KNaSmPO₅ (P4/nmm) was studied in ML-DFT-r2SCAN (remark: without LO-TO splitting), where its top optical phonon equals 1055 cm⁻¹.
NbTeSe glass (atomic ratio Nb:Te:Se = 17:39:44) was studied in ML-r²SCAN+rVV10 (remark: a learned potential made the glass), where its Young's modulus equals 21.6 GPa.
Within ML-DFT-HSE06, Y₃LuSnS₉ (P2₁/m) is found to have an electronic permittivity of 7.50.
Within ML-r²SCAN+rVV10, In₄SnSb₄ (I4/m) is found to have a plasma frequency of 5.73 eV.
Pd₄CuZn₅ (P4/mmm) was studied in ML-DFT-r2SCAN, where its plasma frequency equals 6.87 eV.
Within ML-DFT-HSE06, the (01-12) surface of Ba2LiMn5F19 (R-3) (from the bulk band edges) is found to have an ionization potential of 7.75 eV.
Within ML-r²SCAN+rVV10, the Sb(0001)/1L-SnSe₂ contact is found to have a unrelaxed work of separation of 0.30 J/m².
Hf₇As₂P₂ (Imm2) was studied in ML-DFT-r2SCAN, where its energy of formation equals -1.03 eV per atom.
Within ML-DFT-r2SCAN, a neutral hafnium vacancy in HfVZnTe₂W (P4mm) (Hf-rich) is found to have a defect formation energy of 2.95 eV.
Within ML-DFT-r2SCAN, Tl3Ru on amorphous ZrO2 (remark: a learned potential made the glass; this method failed a lab check) is found to have an effective work function of 3.94 eV.
Within ML-DFT-r2SCAN, the ScSe/β-Ga₂O₃(010) interface is found to have an interface energy of -2.13 J/m².
Within ML-r²SCAN+rVV10, bilayer CoBr₃ (remark: this method failed a lab check) is found to have a work of separation of 0.224 J/m².
Within ML-r²SCAN+U on a learned potential's paths, Mg migration by the interstitial mechanism in MgNb2O4 (I41/a) (charge: 2, path: the easiest) is found to have a migration barrier of 0.48 eV.
the rhombohedral MgTiO₃(011̄2)/hexagonal C(0001) interface was studied in ML-r²SCAN+rVV10 (remark: this method failed a lab check), where its work of separation equals 0.38 J/m².
Within ML-r²SCAN+rVV10, the orthorhombic Ni₃B(011)/orthorhombic Ba₂ZnSb₂(010) interface (remark: this method failed a lab check) is found to have a work of separation of 1.90 J/m².
Within ML-r²SCAN with HSE06's shift, Hf₁₉.₇Si₇.₃B₅.₂Al₂.₄O₆₅.₄ glass (remark: a learned potential made the glass; this method failed a lab check) is found to have a predicted Tauc gap of 5.81 eV.
Within ML-DFT-r2SCAN, a film of BeNb on ZrO₂ (remark: a learned potential made the glass; this method failed a lab check) is found to have an effective work function of 3.85 eV.
TiSb on c-BN(001) was studied in ML-r²SCAN with HSE06 band edges (remark: this method failed a lab check), where its electron barrier equals 2.97 eV.
A neutral carbon vacancy in C₄H₂₀MnN₄Ni₂ (C2/c) (C-rich) was studied in ML-r²SCAN+rVV10, where its defect formation energy equals 0.30 eV.
Within ML-DFT-PBEsol, Hf3Mg5 (P4/mmm) is found to have a resistivity at 300 K of 25.0 μΩ cm.
Within ML-r²SCAN+rVV10, a film of CuAu(101) on polar orthorhombic hafnia-structured ZrO₂(210) (remark: this method failed a lab check) is found to have a work of separation of 1.02 J/m².
amorphous As33Ge67 was studied in an ML model of a learned potential, where its density equals 4.89 g/cm³.
An arsenic interstitial in ordered InAs₀.₇₅P₀.₂₅ (Pmm2) (in the growth that favours it most) was studied in ML-r²SCAN+rVV10 with HSE06 band edges (remark: further charges may be stable), where its formation energy with Fermi level in mid gap equals 2.63 eV.
Within ML-r²SCAN and r²SCAN+rVV10, CeTeCl (Pnma) is found to have a static permittivity of 18.6.
Within ML-DFT-r2SCAN, AgVH₆ (C2/m) is found to have a hole mass of 0.68 m_e.
Within ML-DFT-r2SCAN, Cl in W at 550 K is found to have a free energy of segregation to grain boundaries of -2.81 eV.
Within an ML model of a learned potential, GeSiTe glass (atomic ratio Ge:Si:Te = 26:7:67) is found to have a density of 5.08 g/cm³.
ScNb2C3 (P-3m1) was studied in ML-DFT-r2SCAN, where its shear modulus equals 195 GPa.
A substitutional arsenic impurity at the selenium site in AgIn₃P₂Se₂ (P4̄m2) (in the growth that favours it most) was studied in ML-r²SCAN+rVV10 with HSE06 band edges (remark: further charges may be stable), where its formation energy with Fermi level in mid gap equals 0.99 eV.
Within ML-DFT-r2SCAN, Ca₇Zr₄Ge₂S₉ (P6mm) is found to have a bulk modulus of 79 GPa.
the orthorhombic PbZrO₃(001)/cubic Ge(100) heterojunction was studied in ML-r²SCAN+rVV10 with HSE06 band edges, where its valence offset (film less substrate) equals -2.86 eV.
Within ML-HSE06 with spin–orbit coupling, the interface of ZnS₁₋ₓSeₓ (x = 0.6875) with HgₓMg₁₋ₓS (x = 0.5625) on MgTe(001) (remark: this method failed a lab check) is found to have a hole barrier from the first layer into the second of 0.40 eV.